Predictions of a model fitted to DFT:

With ML-r2SCAN+rVV10, we obtain for Sc (0001) deposited on wurtzite-type GaN (11−20) (remark: this method failed a lab check) an interfacial cleavage energy of 3.48 J/m2.
Calculations on Pd (111) deposited on SiC (10−10) (4H type) with ML-r2SCAN+rVV10 (remark: this method failed a lab check) yield an interfacial cleavage energy of 3.59 J/m2.
With ML-r2SCAN+rVV10, we obtain for Sn (100) deposited on ζ-Fe2N-type Mo2C (111) (remark: this method failed a lab check) an interfacial cleavage energy of 2.53 J/m2.
With ML-r2SCAN+rVV10, we obtain for Re (0001) deposited on fluorite-type BaF2 (110) (remark: this method failed a lab check) an interfacial cleavage energy of 0.49 J/m2.
Calculations on Pt (001) deposited on rock salt-type TiC (110) with ML-r2SCAN+rVV10 (remark: this method failed a lab check) yield an interfacial cleavage energy of 5.03 J/m2.
With ML-r2SCAN+rVV10, we obtain for Pb (111) deposited on scheelite-type SrMoO4 (112) (remark: this method failed a lab check) an interfacial cleavage energy of 0.38 J/m2.
Calculations on Sb(0001) on B-ended AlB2(10−14) (aluminium diboride structure) with ML-r2SCAN+rVV10 (remark: this method failed a lab check) yield an interfacial cleavage energy of 0.79 J/m2.
With ML-r2SCAN+rVV10, we obtain for Ag (111) deposited on B-terminated aluminium diboride-type NbB2 (0001) (remark: this method failed a lab check) an interfacial cleavage energy of 2.39 J/m2.
Calculations on W (110) deposited on thortveitite-type Sc2Si2O7 (110) with ML-r2SCAN+rVV10 (remark: this method failed a lab check) yield an interfacial cleavage energy of 1.36 J/m2.
Calculations on CuAu (101) deposited on calcium hexaboride-type LaB6 (111) with ML-r2SCAN+rVV10 (remark: this method failed a lab check) yield an interfacial cleavage energy of 1.77 J/m2.
Calculations on Al (001) deposited on fluorite-type PbF2 (110) with ML-r2SCAN+rVV10 (remark: this method failed a lab check) yield an interfacial cleavage energy of 0.73 J/m2.
With ML-r2SCAN+rVV10, we obtain for Pd(001) on Ta-ended TaN(10−11) (tungsten carbide structure) (remark: this method failed a lab check) an interfacial cleavage energy of 5.10 J/m2.